Surrogate-model predictions

Task: estimate the ML-predicted r2SCAN+rVV10 result for a cubic SrPd2(111)/hexagonal PdTe(0001) junction.
Answer: work of interfacial separation 1.8 J/m²

Task: estimate the ML-predicted r2SCAN+rVV10 result for a tetragonal Ba2HfS4(001)/rhombohedral RbTmO2(0001) junction.
Answer: work of interfacial separation 0.3 J/m²

Task: estimate the ML-predicted r2SCAN+rVV10 result for Cmce P(010) on Cmcm CaSO4(001).
Answer: work of interfacial separation 0.2 J/m²

Q: What does ML-predicted r2SCAN+rVV10 give for P4/mbm V3B2(100) on Pnma Nb2C(100)?
A: The work of interfacial separation is 5.3 J/m².

Task: estimate the ML-predicted r2SCAN+rVV10 result for R-3m Y2C(0001) on I-42m Cu2CdGeTe4(001) (remark: this method failed a lab check: work of separation).
Answer: work of interfacial separation 2.2 J/m²

Task: estimate the ML-predicted r2SCAN+rVV10 result for Pm-3n Nb3Sn(100) on Pm-3m AuZn(111).
Answer: work of interfacial separation 3.3 J/m²

Task: estimate the ML-predicted r2SCAN+rVV10 result for a cubic TaIr3(100)/cubic LiF(100) junction (remark: this method failed a lab check: work of separation).
Answer: work of interfacial separation 1 J/m²

Task: estimate the ML-predicted r2SCAN+rVV10 result for Fd-3m SrPd2(111) on Pmc21 AlInN2(010) [wurtzite (10-10)] (remark: this method failed a lab check: work of separation).
Answer: work of interfacial separation 2 J/m²